Estimates for ideal, clean interfaces

cubic nickel(100)/orthorhombic zinc monoarsenide (100) stack
functional: ML-predicted r²SCAN+rVV10
remark: this method failed a lab check: work of separation
work of separation: 2.71 J/m²